Machine-learning estimates, not calculations

Task: estimate the ML-estimated r2SCAN+rVV10 result for P63/mmc Ru(0001) on R-3 La4Ti3O12(01-12) (remark: this method failed a lab check: work of separation).
Answer: work of interfacial separation 1.3 J/m^2

Task: estimate the ML-estimated r2SCAN+rVV10 result for a Na(110) (Im-3m)/ScPd3(110) (Pm-3m) stack.
Answer: work of interfacial separation 1.8 J/m^2

Task: estimate the ML-estimated r2SCAN+rVV10 result for a Pm(0001) (P6_3/mmc)/In4Sn3O12(01-1) (P-1) stack (remark: this method failed a lab check: work of separation).
Answer: work of interfacial separation 3.9 J/m^2

Task: estimate the ML-estimated r2SCAN+rVV10 result for a WTe2(001) (Pmn2_1)/Cu3Al(021) (Pmmn) stack.
Answer: work of interfacial separation 0.8 J/m^2

Task: estimate the ML-estimated r2SCAN+rVV10 result for a HfSi(001) (Pnma)/Co(0001) (P6_3/mmc) stack.
Answer: work of interfacial separation 3.2 J/m^2

Q: What does ML-estimated r2SCAN+rVV10 give for a CrSb(10-10) (P6_3/mmc)/HfGeTe4(010) (Cmc2_1) stack (remark: this method failed a lab check: work of separation)?
A: The work of interfacial separation is 0.7 J/m^2.

Q: What does ML-estimated r2SCAN+rVV10 give for a TiAl(101) (P4/mmm)/TiRe(111) (Pm-3m) stack?
A: The work of interfacial separation is 4.5 J/m^2.

Task: estimate the ML-estimated r2SCAN+rVV10 result for an In(101) coating on TiSi2(001) (C49 structure) (remark: this method has passed no lab check, and failed one on pairs that react).
Answer: work of separation (WoS) 1.5 J/m^2

Task: estimate the ML-estimated r2SCAN+rVV10 result for a ZnSiO3(100) (C2/c)/BeAl2O4(100) (Pnma) stack.
Answer: work of interfacial separation 2.8 J/m^2

Task: estimate the ML-estimated r2SCAN+rVV10 result for a Th3Sb4(110) (I-43d)/Th2N2Te(102) (I4/mmm) stack.
Answer: work of interfacial separation 1 J/m^2

Task: estimate the ML-estimated r2SCAN+rVV10 result for a NiB(110) (Cmcm)/AlB2(10-12) (P6/mmm) stack.
Answer: work of interfacial separation 3.1 J/m^2

Q: What does ML-estimated r2SCAN+rVV10 give for a ThGe(100) (Fm-3m)/Ca3PN(100) (Pm-3m) stack (remark: this method failed a lab check: work of separation)?
A: The work of interfacial separation is 1.4 J/m^2.